# Properties predicted by machine learning for materials that may not exist (not simulated directly)

ML-r2SCAN gives Eu4PTe7 (R3, rhombohedral) a B0 of 31.5 GPa.
ML-r2SCAN gives Fe8Co8Ga5Te4 (iron cobalt gallium telluride) (I-42m, tetragonal) a B0 of 96 GPa.
ML-r²SCAN+U gives CdMnFe4O8 (cadmium manganese iron oxide) (F-43m, cubic) a B0 of 173 GPa.
ML-r2SCAN gives SrCuTe2 (strontium copper telluride) (P4/nmm, tetragonal) a B0 of 39.8 GPa.